Estimated by a model fitted to DFT

3C-SiC [F-43m], Al on Si's site next to In on C's site
functional: ML-predicted HSE06
complex binding energy (energy released on pairing) for (Al_Si-In_C)× formed from Al_Si′ + In_C•: 1.1 eV

ferroelectric orthorhombic HfO2, Co_i–C_O complex
functional: surrogate HSE06
complex binding energy (energy released on pairing) for Fermi level in the middle of the gap: 1.65 eV